Task: estimate the ML-r2SCAN+U result for a single Zn ↔ Si site swap in orthorhombic CuZnSiO4 (space group Pnma, orthorhombic) (charge: 0).
Answer: energy required to interchange two atoms on nearby lattice sites 2.63 eV

Q: What does ML-r2SCAN give for a single Si ↔ Ti site swap in orthorhombic SiTi2O6 (space group Pca21, orthorhombic) (charge: 0)?
A: The energy required to interchange two atoms on nearby lattice sites is 1.36 eV.

Task: estimate the ML-r2SCAN+rVV10 result for a single Pb ↔ Te site swap in orthorhombic PbBa3Te4 (space group Pmmm, orthorhombic) (charge: 0).
Answer: energy required to interchange two atoms on nearby lattice sites 3.92 eV

Q: What does ML-r2SCAN give for a single B ↔ Rh site swap in CeCo4B4-type Rh4YB4 (charge: 0)?
A: The energy required to interchange two atoms on nearby lattice sites is 2.40 eV.

Q: What does ML-r2SCAN give for a single Ta ↔ As site swap in orthorhombic Ta2AsS10 (space group P21212, orthorhombic) (charge: 0)?
A: The energy required to interchange two atoms on nearby lattice sites is 1.82 eV.

Task: estimate the ML-r2SCAN result for a single Co ↔ B site swap in tetragonal CoFe4B3 (space group I4/mcm, tetragonal) (charge: 0).
Answer: energy required to interchange two atoms on nearby lattice sites 0.82 eV

Q: What does ML-r2SCAN give for a single Al ↔ In site swap in monoclinic Al3InO6 (space group Cm, monoclinic) (charge: 0)?
A: The energy required to interchange two atoms on nearby lattice sites is 0.23 eV.

Q: What does ML-r2SCAN+U give for a single Bi ↔ V site swap in monoclinic VBi3O7 (space group P21, monoclinic) (charge: 0)?
A: The energy required to interchange two atoms on nearby lattice sites is 1.87 eV.